| formula | symmetry | system | method | remark | result |
|---|---|---|---|---|---|
| H₇C₆I₂N₃ | P1̄, no. 2 | - | ML-r2SCAN+rVV10 | - | hole effective mass 2.62 m_0 |
| SrNa₂O₂ | I4₁/amd, no. 141 | - | ML-DFT (r2SCAN) | - | r2SCAN-calculated ε_inf 3.08 |
| amorphous Sb69B19P12 oxide | - | - | ML-r2SCAN+rVV10 | a learned potential made the glass | Young's modulus 60 GPa |
| MoB/GaN (0001) | - | - | ML-DFT (r2SCAN) | - | interface energy per unit area 2.25 J m-2 |
| amorphous AlAsTe (atomic ratio Al:As:Te = 8:29:63) | - | - | ML-r2SCAN+D3 | a learned potential made the glass | estimated gap without tail states 1.02 eV |
| amorphous Al–Y–P–B–O (27.6 at.% Al, 6.2 at.% Y, 2.7 at.% P, 2.3 at.% B and 61.1 at.% O) | - | - | ML-r2SCAN with HSE06's shift | a learned potential made the glass; this method failed a lab check | estimated Tauc gap energy ET 6.11 eV |
| HI (101̄2) | P3̄m1, no. 164 | - | ML-r2SCAN+rVV10 | - | specific surface energy 0.12 J m-2 |
| Bi4Te5Se | P2/m | (001) surface | ML-DFT (r2SCAN) | - | specific surface energy 0.09 J m-2 |
| Tl3NbSe4 | I-43m | (110) surface | an ML model of the study of adsorption in HSE06 (starting from r2SCAN+rVV10's structures) | - | HSE06-calculated hydrogen adsorption energy ΔE_H 1.52 eV |
| CoSn₂/H-terminated diamond (110) | - | - | ML-r2SCAN with HSE06 band edges | this method failed a lab check | Schottky barrier Φn 4.91 eV |
| La₄Zn₂Ga₆Sn₅Au₉ | Cmmm, no. 65 | - | ML-DFT (r2SCAN) | - | rigidity modulus 28.7 GPa |
| junction between InAs₁₋ₓPₓ (x = 0.5) and AlAs₁₋ₓPₓ (x = 0.125) grown on GaAs(001) | - | - | ML-HSE06+SOC | this method failed a lab check | valence-band edge of InAs₀.₅P₀.₅ above that of AlAs₀.₈₇₅P₀.₁₂₅ 0.65 eV |